Estimates, from a fitted model

Each compound, then its ML-estimated energy gap [eV]
Cu$_{2}$Hg$_{0.97}$Mn$_{0.03}$SnTe$_{4}$: 0.45
AsAg1.75Sb5.6925Bi0.0575Se11: 1.0
CN$_{2}$O$_{2}$Pr$_{2}$: 4.0
CsSmTe2.8GeSe1.2: 1.3
GaNdS$_{3}$: 2.3
FeIMg$_{3}$S$_{4}$: 2.0
Ba2Sc4MnZn2O12: 2.4
Ba$_{0.43}$Sr$_{1.57}$ZnWO$_{6}$: 3.6
C$_{4}$F$_{9}$LiO$_{3}$S: 6.4
K3La6ClO10 (R3m): 4.8
Os$_{0.2}$Ru$_{0.8}$PO: 1.4
AsNdO$_{6}$Sr$_{2}$: 4.4
Cs$_{3}$Nb$_{9}$O$_{32}$Re$_{3}$Te: 2.3
HoSc$_{0.6}$Al$_{0.4}$O$_{3}$: 6.0
AgGaSe$_{0.6}$Te$_{1.4}$: 1.3
ordered TlInTe$_{0.5}$S$_{1.5}$: 1.9